Estimated by a model fitted to DFT

| Compound | Theory | Remark | W_sep [J m-2] |
|---|---|---|---|
| Pm-3m ThTe(110) on P63/mmc AgCoO2(0001) | estimated r²SCAN+rVV10 | this method failed a lab check: work of separation | 1.69 |
| I41/amd Mo2N(001) grown on I4/mmm Mn2Au(001) | estimated r²SCAN+rVV10 | - | 3.04 |
| P63/m Nb3Te4(10-10) on I4/mcm W2B(101) | estimated r²SCAN+rVV10 | - | 2.45 |
| I4/mmm Rb2HgO2(001) on F-43m InP(100) | estimated r²SCAN+rVV10 | - | 0.78 |
| I4/mcm CuAl2(101) grown on P4/nmm InBi(001) | estimated r²SCAN+rVV10 | - | 0.85 |
| P6/mmm CoSn(10-10) grown on Fd-3m Ge(111) | estimated r²SCAN+rVV10 | this method failed a lab check: work of separation | 2.06 |
| Pm-3m Ti3AlC(100) grown on Pbcm TlF(100) | estimated r²SCAN+rVV10 | this method failed a lab check: work of separation | 0.6 |
| P-6m2 MoP(10-10) on Pm-3m YbIn(111) | estimated r²SCAN+rVV10 | - | 2.31 |
| Fm-3m Ni(100) grown on I4/mmm Sr4As2O(101) | estimated r²SCAN+rVV10 | this method failed a lab check: work of separation | 1.79 |
| P63/mmc AuSn(10-11) on P-3m1 Sb2Te(0001) | estimated r²SCAN+rVV10 | - | 0.73 |
| P63/mmc Os(10-10) grown on P-6m2 NbN(10-10) | estimated r²SCAN+rVV10 | - | 3.38 |
| F-43m AlP(110) on P42/nmc Zn3P2(100) | estimated r²SCAN+rVV10 | - | 1.85 |
| Cmcm YSi(001) grown on Pnma LaGaO3(100) | estimated r²SCAN+rVV10 | this method failed a lab check: work of separation | 1.48 |
| Ama2 Sr2GeSe4(010) grown on Cmcm CaPtO3(110) | estimated r²SCAN+rVV10 | - | 1.37 |
| P-6m2 TaN(10-10) on I4mm Pb2ZrTiO6(110) [perovskite (100)] | estimated r²SCAN+rVV10 | this method failed a lab check: work of separation | 1.87 |
| Pbcn Mo2C(010) grown on Pm-3m CoGa(110) | estimated r²SCAN+rVV10 | - | 3.71 |
| P63/mmc Cd(10-10) on Pm-3m AuZn(110) | estimated r²SCAN+rVV10 | - | 1.66 |
| P63/mmc Cd(0001) grown on Pnma PtSi(011) | estimated r²SCAN+rVV10 | - | 1.5 |
| F-43m SiGe(110) grown on I4/mmm Dy2O2Te(103) | estimated r²SCAN+rVV10 | - | 1.23 |
| I4/mmm Gd2BiO2(103) on Pnma Ni2Ge(101) | estimated r²SCAN+rVV10 | - | 1.5 |
| Pm-3m BaSnO3(100) grown on Pnma Sb2Se3(101) | estimated r²SCAN+rVV10 | - | 0.59 |
| P4mm BaTiO3(110) on F-43m BP(110) | estimated r²SCAN+rVV10 | - | 1.39 |
| Pm-3m HoMg(110) grown on Pm-3m NbIr3(110) | estimated r²SCAN+rVV10 | - | 4.64 |
| P6/mmm ZrB2(10-11) grown on P63/mmc Ti(10-10) | estimated r²SCAN+rVV10 | - | 4.29 |
| Pnma HfSi(210) on P42/n Nb3Si(100) | estimated r²SCAN+rVV10 | - | 3.7 |
| Pm-3m Ba3SnO(110) grown on P4/mbm Nb3B2(110) | estimated r²SCAN+rVV10 | - | 1.47 |
| film of CuPd(110) on TiSi(110) (FeB structure) | estimated r²SCAN+rVV10 | this method has passed no lab check, and failed one on pairs that react | 3.38 |
| Cmcm HfGe2(010) grown on R-3m PdCoO2(01-12) | estimated r²SCAN+rVV10 | - | 2.97 |
| P4/mbm Hf3Ge2(100) grown on P4132 Nb3Al2C(100) | estimated r²SCAN+rVV10 | - | 4.67 |
| P-3m1 PdTe2(0001) grown on R-3c Fe2O3(01-12) | estimated r²SCAN+rVV10 | this method failed a lab check: work of separation | 0.46 |
| I-43d Y2C3(110) grown on Fd-3m Ge(110) | estimated r²SCAN+rVV10 | this method failed a lab check: work of separation | 2.46 |
| R-3m SrCN2(01-12) grown on Pm-3m RbHgF3(110) | estimated r²SCAN+rVV10 | - | 0.93 |